Machine-learning estimates (not calculations).

## antimony-selenium glass (36 at.% Sb and 64 at.% Se)
ML-DFT-HSE06 results
remark: a learned potential made the glass
predicted energy gap excluding band tails: 1.59 eV

## In4SnS4 [Pa-3]
ML-r2SCAN+rVV10 results
static k value: 11.8

## Sr(NO3)2 [Pa-3], interstitial H
ML-DFT-HSE06 results
remark: further charges may be stable
E(+/0) - E_VBM: 3.04 eV

## Co2B(110)/Te(10-10) stack
ML-r2SCAN+rVV10 results
remark: this method failed a lab check
work of separation per unit area: 2.71 J/m^2

## 1L-GaSe supported on 1T-NbTe2
ML-r2SCAN+rVV10 results
work of adhesion W_adh for rigid separation: 0.25 J/m^2

## Zn4CdSe5 [I-4m2, no. 119], Tb_Zn defect
ML-r2SCAN with HSE06 band edges results
remark: further charges may be stable; 4f levels left out
E(+/0) - E_VBM: 2.09 eV

## Gd2OS2 [P21/c]
ML-DFT-HSE06 results
predicted bandgap energy: 3.48 eV

## amorphous SiO2/HfO2 gate stack with 75% Na–25% Sr oxide dipole layer
ML-DFT-r2SCAN results
remark: a learned potential made the glass; this method failed a lab check; the HfO2 is largely crystalline
threshold voltage shift: -1.528 V